Estimated by a model fitted to DFT

monoclinic Y2GeO5 (20-1) on triclinic Te3SeO8 (001) | surrogate r²SCAN+rVV10 | work of separation 0.7 J/m²
Pm-3m TbZn(110) on I4/mmm Li2CN2(101) | surrogate r²SCAN+rVV10 (remark: this method failed a lab check: work of separation) | work of separation 0.8 J/m²
monoclinic As2Se3 (010) on tetragonal LaCuOSe (100) | surrogate r²SCAN+rVV10 | work of separation 0.5 J/m²
P4/nmm ZrSiSe(001) on Fd-3m Fe3O4(100) | surrogate r²SCAN+rVV10 | work of separation 0.7 J/m²
tetragonal Mo5Si3 (101) on cubic ScNiSb (110) | surrogate r²SCAN+rVV10 (remark: this method failed a lab check: work of separation) | work of separation 2.6 J/m²
V (110)/Ta2B (101) interface | surrogate r²SCAN+rVV10 (remark: this method has passed no lab check, and failed one on pairs that react) | work of separation 5.1 J/m²
Pm-3m TiTc(100) on I41/amd CaCrO4(110) | surrogate r²SCAN+rVV10 (remark: this method failed a lab check: work of separation) | work of separation 2.3 J/m²
orthorhombic Ag2SO4 (011) on tetragonal Ga2AsP (112) [zincblende (110)] | surrogate r²SCAN+rVV10 | work of separation 1.3 J/m²
cubic TiW (110) [bcc (110)] on tetragonal Zr2Ni (110) | surrogate r²SCAN+rVV10 | work of separation 3.8 J/m²
orthorhombic Sb2Se3 (100) on cubic CuBr (110) | surrogate r²SCAN+rVV10 | work of separation 0.3 J/m²
orthorhombic Zn2SnO4 (100) [spinel (110)] on cubic TbNiSb (110) | surrogate r²SCAN+rVV10 | work of separation 2.6 J/m²
tetragonal AgInS2 (110) on rhombohedral CsICl2 (01-12) | surrogate r²SCAN+rVV10 | work of separation 0.4 J/m²